Estimates, from a fitted model

For each compound: ML-estimated stiffness coefficient C12 [gigapascals]; ML-estimated modulus of rigidity [GPa]; ML-estimated bulk modulus [GPa]; ML-estimated volume per atom [Å³]; ML-estimated enthalpy of formation ΔH_f [eV/atom]
Ag3Ge | 80 28.1 98 16.9 0.03
W0.08Mo0.92Ni2 | 190 102 241 12.2 -0.08
Au0.82Ge0.18 [Fm-3m, no. 225] | 130 19.4 130 17.0 0.04
K6Hf3HgBr19 | 12 7.3 14.7 33 -1.8
Cu0.94Ni0.06 | 120 52 145 11.7 0.00
LiAlSe2O6 | 40 36.5 53 12.0 -1.8
As0.57Hf0.43 [Im-3m] | 63 64 123 19.2 -1.0
Bi0.96Au0.04 [Fm-3m] | 33 11.9 43.1 32 0.02
Mo0.36Zn0.64NbV | 120 72 176 15.6 -0.12
Ir3Sb7 | 67 76 136 22 -0.43
Mn0.9Pd0.1 | 68 66 100 13.6 -0.10
Na7Zr6F31 [R-3, no. 148] | 23 19.4 34.4 14.0 -3.7
DyNi2B2N | 150 90 201 10.7 -0.78